Please note that all values here are machine-learned estimates of the indicated method's results, not actual calculations or measurements. Some random noise has been added.

For the W_i defect trapped by a vacancy decorated with three Mg on adjacent substitutional sites in Ge (remark: all defects neutral), the interstitial trapping energy expected from surrogate HSE06 is 2.3 eV.
As for Mo-ended Mo2B(001) (CuAl2 structure) covered first with S at an areal density of 9.8 nm^-2 and then with TiN(001) (remark: this method has passed no lab check, and failed one on pairs that react), the relaxed separation energy per unit area with surrogate r2SCAN+rVV10 comes out at about 1.5 J/m².
The surrogate HSE06 functional places the neutral binding energy (referenced to the two isolated neutral defects, positive if pairing is favoured) for a complex of the Pd-on-Si substitution and the Cu interstitial at nearest-neighbour separation in SiGe, ordered as zinc blende (the real alloy is random) at 1.8 eV.
The value we adopt for the surrogate HSE06 association energy (energy released on pairing, with all species neutral) of the Zr_Ge substitutional defect directly beside substitutional Mg on the Ge site in SiGe (F-43m) is about 1.2 eV.
Surrogate r2SCAN predicts the interfacial segregation energy for an interstitial W atom at the interface between Yb3Ge5 and Ge(111) (remark: an idealized interface) to be about -1.5 eV.
System: interstitial Hf where Ag meets SiGe(001) (remark: an idealized interface); functional: surrogate r2SCAN; segregation energy (minimum dopant energy over interface sites minus its energy within the semiconductor): -1.55 eV.
Note on an overlayer of Rh(001) on spinel-type ZnAl2O4(001) with an amount of H equivalent to 1/3 ML at the buried interface (remark: not checked against measurements): work of separation with surrogate r2SCAN is 0.8 J/m².
When a single Sc interstitial in the first coordination shell of vanadium substituting for Ge in SiGe (F-43m) is treated with surrogate HSE06, the binding energy (cost of moving the two defects far apart, all species neutral) is 1.9 eV.
Density functional theory with surrogate HSE06 puts the defect-pair binding energy (all species neutral, positive for attraction) for the first-neighbour pair formed by the Pd_Si substitutional defect and the Ru interstitial in silicon at 1.7 eV.
For Pd3Pb on SiGe(001) with the As-on-Si substitution at the interface (remark: an idealized interface), the segregation energy (final minus initial energy as the dopant leaves the semiconductor interior for the best interface site) expected from surrogate r2SCAN is -0.8 eV.
In the case of amorphous La2O3 on Ge(001) with In at a site normally held by Ge at the interface (remark: an idealized interface; a learned potential made the glass), the segregation energy (best interface site versus semiconductor bulk, negative values favour pile-up) from surrogate r2SCAN is about -0.63 eV.
Here the neutral binding energy (referenced to the two isolated neutral defects, positive if pairing is favoured) for the 1NN complex of Ru occupying one Si site with W substituting for Si in SiGe, ordered as zinc blende (the real alloy is random) is given by surrogate HSE06 as 0.20 eV.
Note on substitutional Zr on the Ge site next to the Cd_Ge substitutional defect in SiGe, ordered as zinc blende (the real alloy is random) (remark: all defects neutral): defect-defect binding energy with surrogate HSE06 is 0.8 eV.
The value we adopt for the surrogate r2SCAN relaxed separation work of Pd(001) in contact with RuO2(100) (rutile structure) across an interface containing 6.0 P atoms per square nanometre (remark: not checked against measurements) is 1.20 J/m².
Note on germanium with a substitutional Nb atom sitting right next to a substitutional Be atom: neutral-pair binding energy (positive when the pair is more stable than its separate neutral parts) with surrogate HSE06 is 1.0 eV.
The interfacial segregation energy that surrogate r2SCAN assigns to Li on Ge(001) with interstitial Ru at the interface (remark: an idealized interface) is -1.0 eV.
In the case of an interface between CoSi (FeSi type) and Si(111) containing a single Co interstitial (remark: an idealized interface), the best-site segregation energy (interface minus semiconductor interior) from surrogate r2SCAN is -2.6 eV.
Here the neutral complex binding energy for one Ag atom in place of a host Si atom and Ge on a host lattice site in adjacent positions in the Si lattice is given by surrogate HSE06 as 0.0 eV.
